Estimated by a model fitted to DFT

Within ML-predicted r2SCAN+rVV10, a ZrSi₂ (021) (Cmcm)/NbAu₂ (101̄0) (P6/mmm) junction is found to have an interfacial work of separation of 3.62 J/m^2. a TiAl₃ (001) (I4/mmm)/Cs (100) (Im3̄m) junction was studied in ML-predicted r2SCAN+rVV10, where its interfacial work of separation equals 0.69 J/m^2. a V₂GaC (0001) (P6₃/mmc)/Ru (101̄1) (P6₃/mmc) junction was studied in ML-predicted r2SCAN+rVV10, where its interfacial work of separation equals 6.29 J/m^2. Within ML-predicted r2SCAN+rVV10, an Y₄C₅ (100) (Pbam)/ZrRu (110) (Pm3̄m) junction is found to have an interfacial work of separation of 2.14 J/m^2. Within ML-predicted r2SCAN+rVV10, Im-3m Ta(110) on I-42d CuInSe2(101) (remark: this method failed a lab check: work of separation) is found to have an interfacial work of separation of 2.67 J/m^2. P-31m Ta2N(10-10) on I4/mmm Pa(101) was studied in ML-predicted r2SCAN+rVV10, where its interfacial work of separation equals 4.63 J/m^2. Within ML-predicted r2SCAN+rVV10, a Zr₂Se (100) (Pnnm)/NbSe₃ (101̄) (P2₁/m) junction is found to have an interfacial work of separation of 1.65 J/m^2. a ScSb (100) (Fm3̄m)/ScB₂ (112̄0) (P6/mmm) junction was studied in ML-predicted r2SCAN+rVV10, where its interfacial work of separation equals 1.76 J/m^2.